Formula, Symmetry, Case, Functional, Remark, Result
ZnAs(010)/SrF2(110) heterostructure, -, -, ML-r2SCAN+rVV10 with HSE06 band edges, -, valence band offset (ZnAs relative to SrF2) 5.56 eV
Ge10H6N8, P21/c, -, ML-r2SCAN+rVV10, -, hole eff. mass 1.30 m0
Cr3Sc2O12(100) surface, Pbcn, from the bulk band edges, ML-r2SCAN, -, ionization potential (IP) 8.59 eV
HfPdCu4, Cmcm, -, ML-r2SCAN, -, enthalpy of formation -0.22 eV per atom
UCr2O10Se(131) surface, P-1, -, ML-r2SCAN+rVV10, -, ionization potential (IP) 7.19 eV
Re(0001) on top of NaCl(001) (rock salt structure), -, -, ML-r2SCAN+rVV10 with HSE06 band edges, -, n-type Schottky barrier height 2.85 eV
LaBiAu2O2Se2, P4mm, "As on Se's site, in the growth that favours it most", ML-r2SCAN with HSE06 band edges, further charges may be stable, formation energy with the Fermi level at midgap 1.55 eV
CuYTeS, P2_1/c, "sulfur antisite on the tellurium site (S_Te), growth conditions giving the lowest defect formation energy", ML-r2SCAN with HSE06 band edges, further charges may be stable, formation energy with the Fermi level at midgap 0.37 eV